About these data: all values are estimated by a machine-learned model of the named method and are neither calculated nor measured. Some random noise has been added.

Surrogate r2SCAN | the Mn interstitial sitting between the V3Sn film and the Si(111) surface (remark: an idealized interface) | interface segregation energy (referenced to the dopant inside the semiconductor, negative if the best interface site attracts it) | -2.1 eV
The dopant segregation energy for Al on the Si sublattice at the interface between Zn and Si(110) (remark: an idealized interface), according to surrogate r2SCAN, is -0.96 eV.
Surrogate r2SCAN predicts the segregation energy per atom (most stable interface position minus a position inside the semiconductor) for the In-on-Si substitution at the Lu5Si3/Si(001) interface (remark: an idealized interface) to be -1.6 eV.
For a single C interstitial at the interface that Si(111) forms with NiGa (CsCl type) (remark: an idealized interface), the segregation energy at the surrogate r2SCAN level of theory is about -2.2 eV.
For the Bi_Si substitutional defect at the boundary between Si(001) and a film of Ti2AlN (remark: an idealized interface), the surrogate r2SCAN interface segregation energy (referenced to the dopant inside the semiconductor, negative if the best interface site attracts it) is -1.5 eV.
For Nb3Ge (A15) on Si(111) with a single Ru interstitial at the interface (remark: an idealized interface), we find the surrogate r2SCAN interface segregation energy (lowest-energy interface site minus semiconductor bulk site) to be -3.1 eV.
Checked the surrogate r2SCAN solute segregation energy (energy with the dopant at its preferred interface site less that with it in the semiconductor) for an interface between SrGe (relaxed from COD 2311053) and Si(110) containing the Sb_Si substitutional defect (remark: an idealized interface) and got -1.40 eV.
Result for the Ru/Si(110) heterointerface hosting the Ni interstitial (remark: an idealized interface), surrogate r2SCAN level, interfacial segregation energy: about -1.2 eV.
Note on substitutional P at the Ge(110) face beneath a layer of Gd3Si5 (remark: an idealized interface): dopant segregation energy (best interface site relative to the semiconductor interior, negative if the interface is preferred) with surrogate r2SCAN is about -1.4 eV.
Within surrogate r2SCAN, the segregation energy per dopant atom for the Co interstitial in the interfacial region of TiIr (relaxed from COD 1523519)/Ge(001) (remark: an idealized interface) comes to -1.4 eV.
For the Se_Si substitutional defect at the interface between amorphous Ba0.8La0.2O1.1 and Si(001) (remark: an idealized interface; a learned potential made the glass), the segregation energy (minimum dopant energy over interface sites minus its energy within the semiconductor) expected from surrogate r2SCAN is -2.0 eV.
